# ML estimates (not simulated directly)

When AgCu2GeSe4 (space group I-42m, #121) is calculated with ML-r²SCAN, the stiffness coefficient c$_{44}$ is 26.5 GPa.
When Pt$_{12}$Zn$_{12}$Zr$_2$Mg$_7$O$_3$ (space group R$\bar{3}$m, #166) is calculated with ML-r²SCAN, the stiffness coefficient c$_{44}$ is 42.2 GPa.
When VZn$_2$Ni$_5$ (space group Imm2, #44) is calculated with ML-r²SCAN, the stiffness coefficient c$_{44}$ is 109.7 GPa.
We ran ML-r²SCAN on IrGa2Pd4 (space group C2/m) and found that its stiffness coefficient c$_{44}$ is 73.6 GPa.
When RuTi$_3$Hf$_3$As$_2$ (space group P$\bar{4}$3m, #215) is calculated with ML-r²SCAN, the stiffness coefficient c$_{44}$ is 78.7 GPa.
We ran ML-r²SCAN on HfCaSe$_3$ (space group Pnma, #62) and found that its stiffness coefficient c$_{44}$ is 32.9 GPa.
We ran ML-r²SCAN on Y8MoZn2 (space group P3m1) and found that its stiffness coefficient c$_{44}$ is 26.1 GPa.
We ran ML-r²SCAN on SrIr2Si2 (space group Fddd) and found that its stiffness coefficient c$_{44}$ is 63.5 GPa.
We ran ML-r²SCAN on In5Ga15Sn4Bi4 (space group P4/mmm) and found that its stiffness coefficient c$_{44}$ is 10.7 GPa.
We ran ML-r2SCAN+rVV10 on LuNa$_3$Br$_6$ (space group P2$_1$/c, #14) and found that its stiffness coefficient c$_{44}$ is 11.7 GPa.
When Sc$_2$SbP$_3$O$_{12}$ (space group P6$_3$/m, #176) is calculated with ML-r²SCAN, the stiffness coefficient c$_{44}$ is 37.2 GPa.
We ran ML-r²SCAN on Fe$_{12}$V$_3$Ta$_8$Zr$_5$ (space group Cm, #8) and found that its stiffness coefficient c$_{44}$ is 73.5 GPa.
We ran ML-r2SCAN+rVV10 on Ga$_{12}$H$_{18}$Cl$_2$N$_2$O$_2$ (space group P$\bar{1}$, #2) and found that its stiffness coefficient c$_{44}$ is 10.1 GPa.
When MnCuTe$_2$O$_6$ (space group C2/c, #15) is calculated with ML-r²SCAN, the stiffness coefficient c$_{44}$ is 28.9 GPa.
We ran ML-r²SCAN on Pt$_3$Rh$_4$Nb$_2$ (space group C2/m, #12) and found that its stiffness coefficient c$_{44}$ is 147.8 GPa.
When OsCoTi$_3$ (space group I4mm, #107) is calculated with ML-r²SCAN, the stiffness coefficient c$_{44}$ is 89.4 GPa.
When AuAlLa$_2$C (space group P4/mmm, #123) is calculated with ML-r²SCAN, the stiffness coefficient c$_{44}$ is 30.0 GPa.
When Al$_4$PtBa (space group Pmma, #51) is calculated with ML-r²SCAN, the stiffness coefficient c$_{44}$ is 43.8 GPa.
When Mn$_3$Ba$_2$KFr$_2$F$_{14}$ (space group C2/m, #12) is calculated with ML-r2SCAN+U, the stiffness coefficient c$_{44}$ is 21.1 GPa.
We ran ML-r²SCAN on PdSb2O6 (space group C2/c) and found that its stiffness coefficient c$_{44}$ is 65.5 GPa.
We ran ML-r²SCAN on Cu$_4$V$_5$Ge$_4$ (space group I4/m, #87) and found that its stiffness coefficient c$_{44}$ is 99.1 GPa.
When InPt$_2$Zr$_2$ (space group P4/mbm, #127) is calculated with ML-r²SCAN, the stiffness coefficient c$_{44}$ is 71.4 GPa.
When Pd2PtSb3 (space group P6322) is calculated with ML-r²SCAN, the stiffness coefficient c$_{44}$ is 34.2 GPa.
We ran ML-r2SCAN+rVV10 on Hf2AsP (space group P-6m2) and found that its stiffness coefficient c$_{44}$ is 132.5 GPa.
We ran ML-r2SCAN+rVV10 on CHOF3 (space group Cmc21, #36) and found that its stiffness coefficient c$_{44}$ is 5.9 GPa.
When La6Y9Sb5Rh40 (space group Cm) is calculated with ML-r²SCAN, the stiffness coefficient c$_{44}$ is 51.8 GPa.
When FrNiAsO4 (space group R-3) is calculated with ML-r2SCAN+U, the stiffness coefficient c$_{44}$ is 18.8 GPa.
We ran ML-r²SCAN on PdBa$_2$Cs$_6$ (space group P$\bar{3}$m1, #164) and found that its stiffness coefficient c$_{44}$ is 1.9 GPa.
We ran ML-r2SCAN+U on Mo$_3$V$_2$Ba$_6$Se$_4$O$_{24}$ (space group P$\bar{1}$, #2) and found that its stiffness coefficient c$_{44}$ is 25.6 GPa.
When Ho6MnTe2 (space group P-62m) is calculated with ML-r2SCAN+rVV10, the stiffness coefficient c$_{44}$ is 48.6 GPa.
We ran ML-r2SCAN+rVV10 on Mg2SnSiAs4 (space group I-4) and found that its stiffness coefficient c$_{44}$ is 37.7 GPa.
We ran ML-r²SCAN on AlCu$_6$Sr$_{12}$ (space group Im$\bar{3}$, #204) and found that its stiffness coefficient c$_{44}$ is 10.9 GPa.